# Machine-learning estimates for materials that may not exist

orthorhombic Pt$_{3}$Ga$_{2}$GeSi$_{3}$ (Pcca), (010) facet by ML-r²SCAN => work function 4.79 eV